According to ML-r²SCAN+rVV10, LaCoGa (P4/nmm, tetragonal) has a widest phononic band gap of 10 cm^-1.